Machine-learning estimates, not calculations

monoclinic ZrO2, complex of an extra O atom between lattice sites and Be substituting for Zr at nearest-neighbour separation
functional: ML-HSE06
binding energy at E_F = the conduction band's bottom: -0.22 eV

rutile SnO2, 1NN complex of Cu occupying one Sn site with K occupying one Sn site
functional: ML-estimated HSE06
remark: shallow levels aren't counted
-1/-2 thermodynamic level (from VBM): 1.35 eV

GaP [F-43m], interstitially diffusing Bi in charge state +3, zinc-blende
functional: estimated HSE06
diffusion barrier: 1.61 eV

tetragonal SrTiO3, Lu atom at an interstitial site in charge state +3
functional: surrogate r2SCAN
diffusion barrier: 2.07 eV

fcc Au, Na(Au) diffusing via V(Au)
functional: estimated r2SCAN
migration enthalpy: 0.85 eV

β-Ga2O3, Ba on Ga's site next to Te on O's site
functional: estimated HSE06
remark: shallow levels aren't counted
ε(+3/+1) above the valence band maximum: 1.63 eV

α-Al2O3, F_O-Fe_Al complex
functional: ML-HSE06
remark: shallow levels aren't counted
location of ε(+2/+1) above the valence band edge: 0.63 eV

zinc-blende CdTe [F-43m], chlorine at a tellurium site paired with potassium at a cadmium site
functional: ML-HSE06
binding energy (positive if they attract) (Fermi level at mid-gap): 0.94 eV

m-HfO2, 1NN complex of the Na interstitial with interstitial Li
functional: ML-predicted HSE06
binding energy associated with Li_i(-1) + Na_i(+1) → Li_i–Na_i(0): 0.65 eV

GaN [P63mc], vacancy-mediated W diffusion, wurtzite, on Ga's site, paired with a vacancy of Ga, charge -3
functional: surrogate HSE06
energy barrier for diffusion (excluding formation): 2.64 eV

diamond, complex of substitutional Ge on the C sublattice and substitutional Mo on the C sublattice
functional: ML-estimated HSE06
remark: shallow levels aren't counted
0/-1 level relative to the VBM: 4.62 eV

diamond-cubic Ge, O_Ge substitution beside C replacing a Ge atom
functional: estimated HSE06
binding energy (positive if they attract) (between neutral defects): 0.82 eV

3C-SiC, nearest-neighbor pair of phosphorus substituting for silicon and a Hf_C substitution
functional: estimated HSE06
binding energy (Fermi level at the valence band's top): -0.26 eV

crystalline InGaZnO4, with Ga and Zn ordered in rows, P replacing an In atom beside substitutional Ge on the Zn sublattice
functional: ML-estimated HSE06
binding energy (positive if they attract) (Ge_Zn(+2) + P_In(0) → Ge_Zn–P_In(+2)): 0.23 eV

wurtzite ZnO, Cl-on-O substitution paired with one Fe atom in an interstitial position at nearest-neighbour distance
functional: surrogate HSE06
binding energy of the neutral pair: -0.14 eV

TiC [Fm-3m], Li_Ti-V_Ti pair, rock-salt
functional: ML-r2SCAN
migration enthalpy: 4.11 eV

zinc-blende SiGe [F-43m], Si vacancy beside Au substituting for Ge, an ordered alloy
functional: estimated HSE06
equilibrium binding energy at mid-gap: 1.67 eV

rutile GeO2 [P42/mnm], Se_O-Ti_Ge pair
functional: surrogate HSE06
binding energy (positive if they attract) (between neutral defects): -0.11 eV

β-Si3N4 [P63/m], zinc at a silicon site beside substitutional aluminum on the silicon sublattice
functional: ML-HSE06
remark: shallow levels aren't counted
ε(0/-1) above the valence band maximum: 0.61 eV

alpha-quartz SiO2, complex of an extra, interstitial N atom and a Na_i interstitial
functional: surrogate HSE06
pair binding energy (N_i(+2) + Na_i(+1) → N_i–Na_i(+3)): -1.6 eV

MgO [Fm-3m], Se at an O site beside a Fe_Mg substitution
functional: ML-predicted HSE06
binding energy (attraction positive) for Fe_Mg(+1) + Se_O(+1) → Fe_Mg–Se_O(+2): 0.35 eV

2H-AlN, complex of Hf on the Al site and interstitial Co
functional: ML-estimated HSE06
remark: shallow levels aren't counted
transition level above valence band (+3/+2): 0.96 eV

zinc-blende InP, Ga atom occupying a P site beside Al at an In site
functional: surrogate HSE06
reaction energy gain for Al_In(0) + Ga_P(+4) → Al_In–Ga_P(+4): 0.23 eV

BN [P63/mmc], Se migration by the interstitial mechanism, hexagonal, charge -2
functional: ML-r2SCAN
rate-limiting migration barrier: 0.59 eV